Within ML-r²SCAN, Y8RuAu2 (C2/m) is found to have a bulk modulus of 61 GPa.